A fitted model's guesses (not simulated directly)

crystal & theory & unrelaxed work of separation W$_{sep}$ [J/m2] \\
\hline
1L ZrS$_3$ supported on Cu(111) & ML-r²SCAN+rVV10 & 1.50 \\